{"compound": "Ca4Al2GeTe2Se3", "space_group": "P-1", "system": "neutral Te vacancy, Te-rich", "method": "ML-r2SCAN+rVV10", "E_form [eV]": 3.75}